Estimated by a model fitted to DFT

surrogate HSE06 gives the nearest-neighbour pair of Ba at a site normally held by Si and As occupying one Si site in zinc-blende SiGe in F-43m (an ordered alloy) a neutral-state association energy of 0.93 eV.

ML-predicted HSE06 predicts that a complex of Fe replacing an Al atom and an extra, interstitial Li atom in θ-Al2O3 has a binding energy (positive if they attract) (Fe_Al(+1) + Li_i(+1) → Fe_Al–Li_i(+2)) of -0.5 eV.

surrogate HSE06 gives a nearest-neighbor pair of Sc replacing an Al atom and substitutional La on the Al sublattice in wurtzite AlN in P63mc a defect-pair binding energy for La_Al(0) + Sc_Al(0) + e⁻ → La_Al–Sc_Al(-1) of 0.06 eV.

ML-HSE06 gives the nearest-neighbour pair of the B_Si substitutional defect and F at a site normally held by Si in diamond cubic Si a binding energy with the Fermi level at the valence band's top of 1.6 eV.

ML-estimated HSE06 predicts that Be on the Ga site paired with substitutional P on the O sublattice in InGaZnO4 in P2/m (an ordered alloy) has a complex binding energy for total charge -1 of 0.48 eV.

ML-predicted HSE06 gives the Sn_C-Cr_i pair in 4H-SiC in P63mc a binding energy (positive if they attract) (Fermi level at the conduction band's bottom) of 0.37 eV.

ML-HSE06 gives yttrium on the gallium site beside lithium substituting for gallium in hexagonal GaN a fixed-charge binding energy for Li_Ga(-2) + Y_Ga(0) → Li_Ga–Y_Ga(-2) of 0.16 eV.

ML-predicted HSE06 predicts that a nearest-neighbor pair of interstitial K and As at a Ga site in cubic GaP has a binding energy with the Fermi level at the valence band's top of -0.72 eV.

ML-predicted HSE06 gives Te in place of one O atom paired with a vacancy on the O site in bixbyite In2O3 a binding energy (positive if they attract) (between neutral defects) of 0.8 eV.

surrogate HSE06 gives Ag on Ti's site next to Ca on Ti's site in anatase TiO2 a binding energy with the Fermi level at mid-gap of -0.18 eV.

ML-predicted HSE06 gives the B_Zr-Ge_Zr pair in baddeleyite (ZrO2) a fixed-charge binding energy (q = 0) of 0.59 eV.

ML-HSE06 gives the Fe interstitial in the first coordination shell of La on the Hf sublattice in monoclinic HfO2 a binding energy with the Fermi level at the host's own trapped hole's level of 0.32 eV.

estimated HSE06 gives a single Ti atom replacing Sn and substitutional In on the Sn site side by side in litharge-type SnO a charge-conserving binding energy for In_Sn(-1) + Ti_Sn(0) + h⁺ → In_Sn–Ti_Sn(0) of 0.07 eV.

ML-predicted HSE06 gives a complex of lithium in place of one magnesium atom and a copper interstitial in MgO in Fm-3m an energy gain upon Li_Mg(-1) + Cu_i(-1) → Li_Mg–Cu_i(-2) of -0.02 eV.

estimated HSE06 gives nitrogen at an oxygen site paired with the silicon vacancy in α-quartz SiO2 a binding energy with pair and constituents neutral of 3.3 eV.

surrogate HSE06 predicts that Ga on Hf's site next to Mo on Si's site in hafnon (HfSiO4) has a binding energy (positive if they attract) (Ga_Hf(-1) + Mo_Si(+1) → Ga_Hf–Mo_Si(0)) of 0.8 eV.

surrogate HSE06 gives the Pd-on-Ge substitution and the Li_i defect side by side in germanium a binding energy associated with Pd_Ge(-2) + Li_i(+1) → Pd_Ge–Li_i(-1) of 0.77 eV.

ML-predicted HSE06 predicts that a complex of Ag occupying one C site and a vacancy on the C sublattice at nearest-neighbour separation in diamond (C) has a binding energy for E_F pinned at the valence band's top of 8.26 eV.

ML-predicted HSE06 predicts that one Ge atom in place of a host Si atom and one Cr atom in an interstitial position side by side in β-Si3N4 has a binding energy (positive if they attract) (Ge_Si(0) + Cr_i(+2) → Ge_Si–Cr_i(+2)) of 0.17 eV.

ML-predicted HSE06 gives silicon replacing a gallium atom paired with tantalum replacing a gallium atom in β-Ga2O3 a binding energy (positive if they attract) (Si_Ga(+1) + Ta_Ga(+1) → Si_Ga–Ta_Ga(+2)) of -0.28 eV.

surrogate HSE06 predicts that Li on Zr's site next to Sc on Hf's site in HfZrO4 in Pc (an ordered alloy) has a binding energy (positive if they attract) (Li_Zr(+1) + Sc_Hf(0) → Li_Zr–Sc_Hf(+1)) of 1.05 eV.

ML-predicted HSE06 gives the nearest-neighbour pair of Ta at a site normally held by Ge and the Ge monovacancy in quartz-type GeO2 a binding energy (attraction positive) for Ta_Ge(+1) + v_Ge(-1) → Ta_Ge–v_Ge(0) of 3.12 eV.

ML-estimated HSE06 gives Li substituting for Ga and Mn at an interstitial site on neighbouring sites in CuAu-I ordered InGaAs2 in P-4m2 (an ordered alloy) a charge-conserving binding energy for Li_Ga(-1) + Mn_i(+2) → Li_Ga–Mn_i(+1) of 1.6 eV.

ML-estimated HSE06 predicts that substitutional Ge on the In sublattice paired with a Zn_In substitution in zinc-blende InP has a binding energy for E_F pinned at the valence band's top of 0.28 eV.

ML-estimated HSE06 predicts that F occupying one As site next to the Br_As substitutional defect in zinc-blende GaAs in F-43m has a binding energy (positive if they attract) (Fermi level at the valence band's top) of -0.7 eV.

surrogate HSE06 gives a complex of a Mo_W substitution and an iron interstitial in bulk 2H-WS2 a complex binding energy with E_F at the valence band's top of -0.03 eV.

ML-predicted HSE06 predicts that the nearest-neighbour configuration of Si substituting for Be and Li at a site normally held by Be in wurtzite BeO in P63mc has a stabilization energy of the pair in Li_Be(-1) + Si_Be(+2) → Li_Be–Si_Be(+1) of 1.3 eV.